Approximate values: calculated results with some random noise added.

The value we adopt for the approximate r2SCAN meta-GGA migration barrier (within the (0 0 1) plane) of Co interstitial migration in BN (P6_3/mmc, hexagonal, q=+1, unpaired electrons: 2) is 0.8 eV.
At the approximate r2SCAN meta-GGA level, the migration barrier (in all three dimensions) for Al interstitial migration in ZnS (F-43m, zinc-blende, q=+3) (remark: In r2SCAN a form with the displaced host atom further from the guest, or the host further rearranged, lies up to 0.3 eV below the lowest compact form) is 1.8 eV.
Using approximate HSE06 hybrid DFT, we find that the migration barrier (within the (1 0 0) plane) for Li interstitial migration in ZrO2 (P2_1/c, monoclinic, q=+1) is about 1.34 eV.
The approximate HSE06 hybrid DFT functional places the migration barrier (along [0 0 1]) for Li interstitial migration in Si3N4 (P6_3/m, β-phase, q=+1) at about 0.19 eV.
If you need the migration barrier (in all three dimensions) for Co interstitial migration in ZnTe (q=+1, unpaired electrons: 2) (remark: The search reached its limit of time before it had tried every likely hop, so a lower path is likelier than usual), approximate HSE06 hybrid DFT gives about 0.77 eV.
For Mg interstitial migration in GaSb (q=+2), the approximate HSE06 hybrid DFT migration barrier (in all three dimensions) is about 0.46 eV.
Checked the approximate r2SCAN meta-GGA migration barrier (in all three dimensions) for Mo interstitial migration in ZnTe (q=0) (remark: The search reached its limit of time before it had tried every likely hop, so a lower path is likelier than usual; At the highest saddle the closed shell isn't the lowest electronic state; If the spin changes on the way, to 4 unpaired electrons, the barrier in r2SCAN could be as low as 0.58 eV; If the spin changes on the way, to 4 unpaired electrons, the barrier in HSE06 could be as low as 0.59 eV; If the spin changes on the way, to 2 unpaired electrons, the barrier in r2SCAN in the smaller cell could be as low as 1.16 eV) and got about 2.06 eV.
Result for Al interstitial migration in YF3 (Pnma, orthorhombic, q=+3), approximate HSE06 hybrid DFT level, migration barrier (along [0 1 0]): 1.90 eV.
The approximate HSE06 hybrid DFT migration barrier (within the (0 0 1) plane) for Mg migration by the vacancy mechanism in YOF (R-3m, rhombohedral, on Y's site, paired with a vacancy of Y, charge -4) (remark: 1 of the search's elastic bands or relaxations gave no result, which could hide a lower path; The guest and the vacancy have formal charges of one sign, so they may repel, and be kept together only by the definition) is about 2.3 eV.
Question: For W migration by the interstitial mechanism in SnO (P4/nmm, tetragonal, charge +3, unpaired electrons: 1) (remark: r2SCAN's barrier changed by +0.41 eV from the smaller supercell to the larger, so it may not be converged in the cell's size), what is the migration barrier (within the (0 0 1) plane) in approximate r2SCAN meta-GGA? Answer: 2.54 eV.
[approximate r2SCAN meta-GGA] The migration barrier (along [0 1 0]) for diffusion of O-site N via O vacancies in TiO2 (I4_1/amd, anatase, q=+1) (remark: The lowest form's or the saddle's largest moves, in the smaller cell and then in HSE06, add up to over 0.8 Å, so HSE06's value is less sure) is 2.19 eV.
For a system consisting of Ca interstitial migration in BeO (P6_3mc, wurtzite, q=+2) (remark: r2SCAN's barrier changed by +0.30 eV from the smaller supercell to the larger, so it may not be converged in the cell's size), the approximate r2SCAN meta-GGA migration barrier (within the (0 0 1) plane) is about 1.95 eV.
The migration barrier (in all three dimensions) obtained with approximate r2SCAN meta-GGA for diffusion of Ga-site Ca via Ga vacancies in GaP (q=-4) (remark: The guest and the vacancy have formal charges of one sign, so they may repel, and be kept together only by the definition; The r2SCAN search in 216 sites also met a path whose top is at only about 1.9 eV) is about 2.66 eV.
Estimated migration barrier (in all three dimensions) for Li migration by the vacancy mechanism in ZnSe (F-43m, zinc-blende, on Zn's site, paired with a vacancy of Zn, charge -3) (remark: The guest and the vacancy have formal charges of one sign, so they may repel, and be kept together only by the definition) (approximate HSE06 hybrid DFT): about 0.84 eV.
Evaluating the migration barrier (in all three dimensions) for Cr interstitial migration in CdTe (q=+1, unpaired electrons: 5) (remark: The lowest form's or the saddle's largest moves, in the smaller cell and then in HSE06, add up to over 0.8 Å, so HSE06's value is less sure) with approximate r2SCAN meta-GGA gives 0.40 eV.
For He interstitial migration in BAs (F-43m, zinc-blende, q=0), approximate HSE06 hybrid DFT gives the migration barrier (in all three dimensions) as about 0.88 eV.
With exchange and correlation described by approximate r2SCAN meta-GGA, the migration barrier (within the (0 0 1) plane) for F migration by the vacancy mechanism in BeO (P63mc, wurtzite, on O's site, paired with a vacancy of O, charge +1) (remark: At the highest saddle the closed shell isn't the lowest electronic state) is about 5.3 eV.
The value we adopt for the approximate r2SCAN meta-GGA migration barrier (along [0 0 1]) of He interstitial migration in GeO2 (P3_121, α-quartz, q=0) is about 0.42 eV.
